Estimates from a network trained on simulations for possibly hypothetical materials:

[ML-r2SCAN with HSE06's shift] Si0.51Se0.49 glass (remark: a learned potential made the glass; this method failed a lab check): predicted Tauc gap = 1.88 eV
[ML-r2SCAN+rVV10] titanium disulfide–single-layer MoSSe (S side down) interface: unrelaxed work of separation = 0.29 J/m²